# Estimates from a network trained on simulations for known or invented materials (not first-principles results)

ML-r²SCAN predicts that the interchange of one Fe atom and one Mn atom in B2FeMn2 (space group P4/mbm) (charge: 0) has a formation energy of a close antisite pair of 0.4 eV.